Machine-learning estimates for materials that may not exist (not calculations):

ML-r2SCAN with HSE06 band edges gives the interface between Hf₅Si₃ and AlGaN₂(0001) (remark: this method failed a lab check) an electron barrier of 0.7 eV.

ML-r2SCAN predicts that AlIn₈B₃O₈ (Immm, #71) has a plasma energy in r2SCAN of 3.0 eV.

ML-r2SCAN and r2SCAN+rVV10 gives CaCl₂ (Pnnm, #58) an electronic permittivity of 2.7.

ML-HSE06+SOC predicts that a Ga₀.₉₃₇₅In₀.₀₆₂₅As/In₀.₃₇₅Al₀.₅₆₂₅Ga₀.₀₆₂₅As₀.₁₂₅P₀.₈₇₅ heterostructure, pseudomorphic on GaAs(001) (remark: this method failed a lab check) has an electron barrier from the first layer into the second of 0.2 eV.

ML-r2SCAN with HSE06's shift predicts that amorphous Al36Si35La29 oxynitride with 16% N (remark: a learned potential made the glass; this method failed a lab check) has an estimated Tauc gap of 5.1 eV.

ML-r2SCAN gives Ba₂Ni₂Pt (Cm, #8) an energy of formation of -0.3 eV/atom.

ML-r2SCAN+U predicts that the point defect V_O⁰ in Bi₄W₂TeO₁₅ (C2/c, #15) (under oxygen-rich conditions) has a defect formation energy of 1.8 eV.

ML-HSE06+SOC predicts that Al0.1875Ga0.8125Sb/Hg0.0625Cd0.9375S on InP(001) (remark: this method failed a lab check) has a hole barrier from the first layer into the second of 2.0 eV.

ML-r2SCAN+rVV10 gives BeSe(110) [F-43m] deposited on GdGaO₃(100) [Pnma] (remark: this method failed a lab check) a work of separation of 1.7 J/m².

ML-r2SCAN predicts that amorphous SiO₂/HfO₂ with a mixed-oxide dipole layer (75% Y, 25% Ti) (remark: a learned potential made the glass; this method failed a lab check; the HfO2 is largely crystalline) has a threshold shift of -0.28 V.

ML-r2SCAN+rVV10 gives YAgSe₂ (Cm, #8) a mean linear thermal expansion at 300 K of 13 ppm/K.

ML-HSE06+SOC predicts that a Mg₀.₁₈₇₅Cd₀.₈₁₂₅Se/AlSb heterostructure, pseudomorphic on GaSb(001) (remark: this method failed a lab check) has a hole barrier from the first layer into the second of -1.3 eV.

ML-r2SCAN gives SP (100) (P2₁/c, #14) an ionization energy of 6.2 eV.

ML-r2SCAN with HSE06's shift gives glassy silicon scandium yttrium oxide (Sc/(Si+Sc+Y) = 0.42, Y/(Si+Sc+Y) = 0.11) (remark: a learned potential made the glass; this method failed a lab check) an estimated Tauc gap of 6.0 eV.

ML-r2SCAN+rVV10 predicts that ordered Ge₀.₅Sn₁.₅Sb₀.₅P₀.₅ (20-1) (P2₁/m, #11) has a work function of 4.4 eV.

ML-r2SCAN+rVV10 gives a Ga(010)/N-terminated Ta₂N(−12−11) stack (remark: this method failed a lab check) a work of separation of 2.4 J/m².

ML-r2SCAN with HSE06 band edges gives the interface between TaCr₂ and AlSb(001) (remark: this method failed a lab check) an electron barrier of 1.0 eV.

ML-HSE06+SOC gives CdSe/AlAs0.125P0.875 on GaP(001) (remark: this method failed a lab check) an electron barrier from the first layer into the second of 0.6 eV.

ML-r2SCAN predicts that the crystalline Mo₃ZrN₄/amorphous Al₂O₃ interface (remark: a learned potential made the glass) has a unrelaxed work of separation of 1.6 J/m².

ML-r2SCAN gives glassy GaTiON (26.7 at.% Ga, 13.8 at.% Ti, 43.5 at.% O and 16.1 at.% N) (remark: a learned potential made the glass) a formation energy of -2.0 eV/atom.

ML-r2SCAN with hybrid band edges gives an amorphous Ta₀.₈Hf₀.₂O₂.₀₆N₀.₂₃/GaN stack (remark: a learned potential made the glass; this method failed a lab check) an electron barrier of 1.1 eV.

ML-r2SCAN+U gives SrFeSi₄O₁₀ (P4/ncc, #130) (300 K) an isotopically pure lattice thermal conductivity of 1.6 W/(m K).

ML-r2SCAN predicts that CaCr₂Ga₂Ge₂ (Imm2, #44) has an estimated band gap of 0.0 eV.

ML-r2SCAN+U predicts that Li₃HfF₆ (001) (P2₁/c, #14) (from the bulk band edges) has an ionization energy of 3.2 eV.